A fitted model's guesses (not calculations)

## monoclinic Ag2CsRb3As2 (Pm)
ML-r2SCAN+rVV10 results
mean electron effective mass: 0.39 m_e

## K6CaF8 (Fm-3m)
ML-r²SCAN results
mean electron effective mass: 0.59 m_e

## Mg2ZnH24C24O12 (I4/mmm)
ML-r2SCAN+rVV10 results
mean electron effective mass: 5.3 m_e

## monoclinic Fe3Mn4Lu2Sr4NaO20 (P21/c)
ML-r2SCAN+U results
mean electron effective mass: 0.88 m_e

## monoclinic MgCaBr4 (C2/m)
ML-r2SCAN+rVV10 results
mean electron effective mass: 0.48 m_e

## monoclinic NaYbN4H8 (C2/c)
ML-r²SCAN results
mean electron effective mass: 32 m_e

## orthorhombic ZnLi4N3H3 (Imm2)
ML-r²SCAN results
mean electron effective mass: 0.42 m_e

## monoclinic Ba6As3N (P21/c)
ML-r2SCAN+rVV10 results
mean electron effective mass: 0.32 m_e

## NdMo2SbO9 (C2/c)
ML-r²SCAN results
mean electron effective mass: 3.1 m_e

## monoclinic Hg2PbK2S4 (C2/m)
ML-r2SCAN+rVV10 results
mean electron effective mass: 0.45 m_e

## Li2TlScCl6 (R-3)
ML-r2SCAN+rVV10 results
mean electron effective mass: 3.2 m_e

## orthorhombic Mn3Cu2O8 (Cmc21)
ML-r2SCAN+U results
mean electron effective mass: 2.57 m_e